Approximate values: calculated results with some random noise added.

The approximate r2SCAN+rVV10 data give the unrelaxed work of separation W_sep for the Ti (0001)/1L-BiOI junction as about 1.0 J/m².
Modelling Se for Ge in the film (site 11, with 4 Ti as neighbours) at a contact of amorphous Ti0.50(Si,Ge)0.50 on Si0.5Ge0.5, wide sample 9 with approximate r2SCAN (VASP, relaxed), one finds that the electron Schottky barrier shift Δφ_Bn is -0.23 eV.
Based on approximate r2SCAN, the (3+/2+) CTL above the VBM for a carbon divacancy (Va_C–Va_C) in zinc-blende SiC is estimated at about 0.08 eV.
Q: What is the approximate r2SCAN+rVV10 with HSE06 band edges conduction band offset (SrFI relative to HfSe3) for SrFI on HfSe3? A: 2.54 eV.
